Compound  Method  Remark  Formation energy [eV/atom]
amorphous Ge₂₈Sb₃₁Se₄₁  ML-r²SCAN+rVV10  a learned potential made the glass  -0.06
amorphous Ag₅Sb₃₇Se₅₈  ML-r²SCAN+rVV10  a learned potential made the glass  -0.16
amorphous Si89Fe11 oxynitride with 40% N  ML-r²SCAN+rVV10  a learned potential made the glass  -2.03
amorphous Si₀.₈Ba₀.₂O₀.₄₉₁N₀.₈₇₃  ML-r²SCAN+rVV10  a learned potential made the glass  -1.81